Estimated by a model fitted to DFT

Crystal & Symmetry & System & Functional & Remark & Result \\
\hline
low quartz (SiO2) & - & V_O-Na_i pair & ML-estimated HSE06 & shallow levels aren't counted & (0/−) charge transition level above the VBM 6.55 eV \\
monoclinic HfO2 & P21/c & Ag on Hf's site next to C on O's site & estimated HSE06 & shallow levels aren't counted & (2−/3−) charge transition level above the VBM 4.02 eV \\
wurtzite GaN & - & Hf_Ga-Sr_Ga pair & ML-predicted HSE06 & shallow levels aren't counted & (+/0) charge transition level above the VBM 0.32 eV \\
2H-MoS2 & - & Ni_i-O_i pair & ML-predicted HSE06 & shallow levels aren't counted & (+/0) charge transition level above the VBM 0.7 eV \\
4H-SiC & P6_3mc & Sb_C-Se_C pair & ML-HSE06 & shallow levels aren't counted & (3+/2+) charge transition level above the VBM 2.08 eV \\
cubic ZnSe & - & Li_Zn-Zr_Zn pair & surrogate HSE06 & shallow levels aren't counted & (+/0) charge transition level above the VBM 2.19 eV \\
c-BN & - & Ga_B-V_B pair & ML-predicted HSE06 & shallow levels aren't counted & (2−/3−) charge transition level above the VBM 3.72 eV \\
wurtzite AlN & P63mc & Ca on Al's site next to interstitial Li & ML-estimated HSE06 & shallow levels aren't counted & (+/0) charge transition level above the VBM 0.63 eV \\